At the ML-r2SCAN+rVV10 level, rhombohedral BaTiF6 (11-20) deposited on tetragonal CoPt (001) (remark: this method failed a lab check) shows a work of interfacial separation of 0.7 J m-2.